Throughout this document, values are a machine-learned model's estimates of what the named functional would produce, not calculations or measurements. Some random noise has been added.

[ML-HSE06] The pairing energy (isolated neutral defects minus neutral pair, positive if bound) for an interstitial Pd atom next to interstitial B in SiGe, ordered as zinc blende (the real alloy is random) is about 1.6 eV.
Note that the ML-HSE06 binding energy (drop in energy from two distant neutral defects to one neutral pair) for a pair of adjacent defects in SiGe, ordered as zinc blende (the real alloy is random) comprising Au substituting for Si and a single Cd atom replacing Si is about 0.65 eV.
Applied to the first-neighbour pair formed by Ta occupying one Ge site and the Zr interstitial in Ge (Fd-3m), ML-HSE06 gives the pair dissociation energy (energy needed to split the neutral pair into isolated neutral defects) as 1.6 eV.
Turning to a pair of adjacent defects in SiGe comprising the Al_i defect and P occupying one Ge site, the ML-HSE06 complex binding energy (sum of the two neutral formation energies minus that of the neutral pair) amounts to about 0.5 eV.
With the ML-HSE06 functional, the pair dissociation energy (energy needed to split the neutral pair into isolated neutral defects) for substitutional Li on the Si site and the Cr_i defect side by side in Si works out to 2.9 eV.
System: a defect pair in SiGe, ordered as zinc blende (the real alloy is random) with an extra C atom between lattice sites next to H on the Ge sublattice; functional: ML-HSE06; defect-pair binding energy (all species neutral, positive for attraction): about 3.57 eV.
For a system consisting of the BV cluster in silicon with Hf at an interstitial site attached (remark: all defects neutral), the ML-HSE06 interstitial-to-cluster binding energy is about 4.5 eV.
The short answer is that the ML-HSE06 binding energy of the added interstitial for C at an interstitial site bound to a dopant-vacancy complex of composition Sb2V in silicon (remark: all defects neutral) is 3.81 eV.
The pairwise binding energy that ML-HSE06 assigns to a pair of adjacent defects in Si comprising C at an interstitial site and interstitial Ru (remark: all defects neutral) is 1.41 eV.
When the P2C2V cluster in germanium is treated with ML-HSE06, the overall cluster binding energy (all species neutral, positive when more stable than the fully separated parts) is 3.62 eV.
The table lists the ML-HSE06 pair binding energy for the Fe_i defect with interstitial Zr as its nearest neighbour in germanium (remark: all defects neutral) as 1.9 eV.
Property: binding energy; system: one Zr atom in an interstitial position paired with one Sc atom in an interstitial position at nearest-neighbour distance in SiGe (F-43m) (remark: all defects neutral); ML-HSE06 value: about 1.7 eV.
For a system consisting of one Cl atom in an interstitial position as a nearest neighbour of interstitial W in germanium, the ML-HSE06 neutral-pair binding energy is 0.5 eV.
The entry for the nearest-neighbour pair of substitutional C on the Ge site and Li occupying one Ge site in germanium records the ML-HSE06 neutral-pair binding energy as 0.6 eV.
Estimated pair stabilization energy (energy saved by combining two neutral defects into a neutral complex) for Mn on the Ge sublattice paired with substitutional C at nearest-neighbour distance in germanium (ML-HSE06): 1.3 eV.
Result for the defect in silicon made by adding a single vanadium interstitial to a vacant site bordered by three Se in substitutional positions, ML-HSE06 level, neutral-interstitial binding energy: 1.4 eV.
The neutral complex binding energy for Au occupying one Ge site immediately neighbouring one Re atom in place of a host Ge atom in germanium, according to ML-HSE06, is 0.5 eV.
The neutral complex binding energy for Si containing one Y atom in place of a host Si atom and Sr on the Si sublattice as nearest neighbours, according to ML-HSE06, is about 2.35 eV.
